Surrogate-model predictions

With estimated r2SCAN+rVV10, we obtain for Ge2Sb2Te5(0001) (P-3m1) with a VN(100) (Fm-3m) overlayer (remark: this method failed a lab check: work of separation) a work of separation of 0.57 J/m².
With estimated r2SCAN+rVV10, we obtain for Zn(0001) (P63/mmc) with a LaMg(110) (Pm-3m) overlayer a work of separation of 1.87 J/m².
With estimated r2SCAN+rVV10, we obtain for HoMg(100) (Pm-3m) with a Ru(0001) (P63/mmc) overlayer a work of separation of 3.6 J/m².
With estimated r2SCAN+rVV10, we obtain for P63/mmc Mo2GaC(10-12) on Cmcm CaSO4(100) (remark: this method failed a lab check: work of separation) a work of separation of 0.65 J/m².
With estimated r2SCAN+rVV10, we obtain for P6/mmm LaZn5(0001) on Pm-3m LaCd(111) a work of separation of 2.73 J/m².
Calculations on Sb2Se3(100) (Pnma) with a PbZrO3(100) (Pbam) overlayer with estimated r2SCAN+rVV10 yield a work of separation of 0.43 J/m².
Calculations on KO(111) (Cmce) with a Ru5Si3(100) (Pbam) overlayer with estimated r2SCAN+rVV10 (remark: this method failed a lab check: work of separation) yield a work of separation of 1.26 J/m².
Calculations on Tl2PtCl6(110) (Fm-3m) with a Fe2B(101) (I4/mcm) overlayer with estimated r2SCAN+rVV10 (remark: this method failed a lab check: work of separation) yield a work of separation of 1.11 J/m².
Calculations on R-3m B6As(01-12) on P63/mmc MoS2(0001) with estimated r2SCAN+rVV10 yield a work of separation of 1.13 J/m².
Calculations on Ag2GeS3(110) (Cmc21) with a TiN(100) (Fm-3m) overlayer with estimated r2SCAN+rVV10 (remark: this method failed a lab check: work of separation) yield a work of separation of 1.18 J/m².
Calculations on R-3 Ba2BiSbO6(11-20) on P42/mnm MnO2(100) with estimated r2SCAN+rVV10 yield a work of separation of 1.46 J/m².
With estimated r2SCAN+rVV10, we obtain for Ba2In2O5(100) (Ima2) with a Ni3Ge(111) (Pm-3m) overlayer (remark: this method failed a lab check: work of separation) a work of separation of 1.86 J/m².
Calculations on Pm-3m YAg(110) on Pnma Ru2Si(010) with estimated r2SCAN+rVV10 yield a work of separation of 3.36 J/m².
With estimated r2SCAN+rVV10, we obtain for Fm-3m TiN(100) on P41212 Ti5Si4(001) a work of separation of 2.47 J/m².
With estimated r2SCAN+rVV10, we obtain for YB2(11-20) (P6/mmm) with a V3Ge(110) (Pm-3n) overlayer a work of separation of 4.09 J/m².
Calculations on ZnIn2Se4(100) (I-4) with a BaMoO4(001) (I41/a) overlayer with estimated r2SCAN+rVV10 yield a work of separation of 0.24 J/m².
Calculations on Pm-3m TbMg(100) on I41/a HfGeO4(001) with estimated r2SCAN+rVV10 (remark: this method failed a lab check: work of separation) yield a work of separation of 3.15 J/m².
Calculations on TiW(100) (Fd-3m) [bcc (100)] with a BaAg2(112) (Imma) overlayer with estimated r2SCAN+rVV10 yield a work of separation of 2.05 J/m².
With estimated r2SCAN+rVV10, we obtain for a Pb(111) coating on Ca-ended CaTiO3(010) (remark: this method failed a lab check: a work of adhesion's change between two substrates) a work of separation of 0.45 J/m².
With estimated r2SCAN+rVV10, we obtain for SrNb2O6(011) (P21/c) with a ThNi2(10-10) (P6/mmm) overlayer (remark: this method failed a lab check: work of separation) a work of separation of 1.55 J/m².
Calculations on HfSi2(001) (Cmcm) with a Mo3B2(110) (P4/mbm) overlayer with estimated r2SCAN+rVV10 yield a work of separation of 4.43 J/m².
With estimated r2SCAN+rVV10, we obtain for SbI3(0001) (R-3) with a CaCrO4(100) (I41/amd) overlayer a work of separation of 0.25 J/m².
With estimated r2SCAN+rVV10, we obtain for a CuPd(110) coating on MgTiO3(0001) (remark: this method failed a lab check: a work of adhesion's change between two substrates) a work of separation of 0.99 J/m².
Calculations on KErTe2(10-14) (R-3m) with a CdSiAs2(110) (I-42d) overlayer with estimated r2SCAN+rVV10 yield a work of separation of 0.4 J/m².
With estimated r2SCAN+rVV10, we obtain for a Mg(0001) coating on corundum-type Al2O3(01−12) (remark: this method failed a lab check: a work of adhesion's change between two substrates) a work of separation of 0.91 J/m².
With estimated r2SCAN+rVV10, we obtain for P63/m Si3N4(10-10) on Fm-3m CdO(100) a work of separation of 2.13 J/m².
With estimated r2SCAN+rVV10, we obtain for a TiN(001) coating on Ti-ended Ti2SC(0001) (remark: this method has passed no lab check, and failed one on pairs that react) a work of separation of 2.83 J/m².
Calculations on AgCoO2(0001) (P63/mmc) with a MoN(10-11) (P63mc) overlayer with estimated r2SCAN+rVV10 (remark: this method failed a lab check: work of separation) yield a work of separation of 1.94 J/m².
Calculations on AlNbO4(001) (C2/m) with a Cr5B3(112) (I4/mcm) overlayer with estimated r2SCAN+rVV10 (remark: this method failed a lab check: work of separation) yield a work of separation of 1.72 J/m².
Calculations on Pm-3m YbIn(111) on Pnnm OsP2(010) with estimated r2SCAN+rVV10 (remark: this method failed a lab check: work of separation) yield a work of separation of 2.28 J/m².
With estimated r2SCAN+rVV10, we obtain for K3Bi(0001) (P63/mmc) with an YSb(100) (Fm-3m) overlayer (remark: this method failed a lab check: work of separation) a work of separation of 0.34 J/m².
Calculations on PdSi(101) (Pnma) with a LuS(100) (Fm-3m) overlayer with estimated r2SCAN+rVV10 yield a work of separation of 1.89 J/m².